Estimated by a model fitted to DFT

According to estimated HSE06, the Ti_Si-Cu_i pair in c-Si has a binding energy (positive if they attract) (Ti_Si(0) + Cu_i(+1) → Ti_Si–Cu_i(+1)) of 0.27 eV.

According to estimated HSE06, a B atom occupying a Ga site next to Be replacing a Ga atom in zinc-blende GaAs [F-43m] has a binding energy (positive if they attract) (between neutral defects) of -0.07 eV.

At the surrogate HSE06 level, Hf on Be's site next to Zn on Be's site in wurtzite BeO (remark: shallow levels aren't counted) shows a transition level above valence band (-2/-4) of 9.52 eV.

According to ML-HSE06, P at a site normally held by Ga as a nearest neighbour of substitutional Sn on the Ga site in β-Ga2O3 has a complex binding energy with E_F at the conduction band's bottom of 0.24 eV.

According to estimated HSE06, Sb substituting for Ga beside a Cd_Ga substitution in wurtzite GaN has a neutral-state association energy of 3.64 eV.

According to ML-predicted HSE06, titanium in place of one molybdenum atom beside substitutional iron on the molybdenum sublattice in 2H-MoS2 [P63/mmc] has a neutral-state association energy of -0.02 eV.

According to estimated HSE06, Hf replacing an Al atom paired with a Fe atom at an interstitial site in θ-Al2O3 (remark: shallow levels aren't counted) has a ε(0/-1) − E_V of 5.68 eV.

At the ML-estimated HSE06 level, the Se interstitial, q = +1 in LaAlO3 (rhombohedral) shows a migration energy of 1.66 eV.

At the estimated r2SCAN level, S substituting O and migrating via a O vacancy with charge +2 in ZrSiO4 [I41/amd] (zircon-type) shows a kinetic barrier to long-range diffusion of 2.39 eV.

At the ML-predicted HSE06 level, a complex of the Li interstitial and C substituting for O at nearest-neighbour separation in wurtzite ZnO shows a binding energy of the neutral pair of 1.32 eV.

According to ML-estimated HSE06, a complex of a single Cl atom replacing C and the N_C substitutional defect at nearest-neighbour separation in 3C-SiC (remark: shallow levels aren't counted) has a transition level for +4/+3 relative to the VBM of 0.85 eV.

At the ML-HSE06 level, a Zn atom occupying a Hf site beside B at a Hf site in Hf0.5Zr0.5O2 in hafnia's polar orthorhombic form, with Hf and Zr in alternate (001) planes shows a complex binding energy with E_F at the conduction band's bottom of -0.35 eV.

At the ML-HSE06 level, the nearest-neighbour pair of an extra K atom between lattice sites and a single K interstitial in bulk hexagonal BN (remark: shallow levels aren't counted) shows a CBM-referenced depth of ε(+2/0) of 1.91 eV.

According to ML-estimated HSE06, P on the In site beside N substituting for O in bixbyite In2O3 [Ia-3] has a binding energy for E_F pinned at the host's own trapped hole's level of -0.86 eV.

According to ML-HSE06, As on O's site next to Be on Si's site in quartz (SiO2) [P3221] has a binding energy of the complex formed via As_O(+2) + Be_Si(+1) → As_O–Be_Si(+3) of 7.26 eV.

At the ML-HSE06 level, F at an O site paired with a N atom at an interstitial site in polar orthorhombic HfO2 (remark: shallow levels aren't counted) shows a (+3/+2) level measured from the valence band maximum of 1.75 eV.

According to ML-predicted HSE06, a Nb atom occupying a Ge site paired with a C atom at an interstitial site in quartz-type GeO2 (remark: shallow levels aren't counted) has a location of ε(+3/+1) above the valence band edge of 2.39 eV.

According to ML-HSE06, a vacant Ga site beside Zr substituting for Ga in zinc-blende GaP has a charge-neutral pair binding energy of 2.05 eV.

At the ML-predicted HSE06 level, the Li_Mg-Ni_i complex in rock-salt MgO (remark: shallow levels aren't counted) shows a transition level above valence band (+1/0) of 2.78 eV.

At the ML-r2SCAN level, interstitial Ge [-2] in zinc-blende AlAs shows an activation energy for migration of 1.03 eV.

According to ML-HSE06, rhenium in place of one tungsten atom next to sulfur on the selenium site in 2H-WSe2 [P63/mmc] has a pair binding energy (Re_W(0) + S_Se(0) → Re_W–S_Se(0)) of -0.04 eV.

According to surrogate HSE06, a complex of Ti on the Zn sublattice and a single S vacancy at nearest-neighbour separation in zinc-blende ZnS has an energy released by the reaction Ti_Zn(+1) + v_S(+2) → Ti_Zn–v_S(+3) of -0.68 eV.

According to ML-r2SCAN, interstitial Hf atoms carrying total charge +2 in YOF (rhombohedral) has a diffusion barrier of 1.81 eV.

According to ML-HSE06, vacancy-mediated B diffusion in ZnTe [F-43m] (zinc-blende, on Zn's site, paired with a vacancy of Zn, charge -1) has a migration barrier of 1.93 eV.